Surrogate-model predictions for materials that may not exist (not simulated directly).

## cubic Cu$_3$VS$_4$ (100)/SiO$_2$ (100) [P4$_1$2$_1$2] stack
ML-r2SCAN+rVV10 results
remark: this method failed a lab check
ideal work of separation: 1.2 J/m2

## Fm-3m SrCl2(110) on Pnma CaZrO3(001)
ML-r2SCAN+rVV10 results
remark: this method failed a lab check
ideal work of separation: 0.8 J/m2

## cubic Nb$_3$Al$_2$C (110)/cubic Ba$_2$MgWO$_6$ (110) stack
ML-r2SCAN+rVV10 results
remark: this method failed a lab check
ideal work of separation: 1.8 J/m2

## orthorhombic InPO$_4$ (011)/L21 Co$_2$FeAl (100) stack
ML-r2SCAN+rVV10 results
remark: this method failed a lab check
ideal work of separation: 2.1 J/m2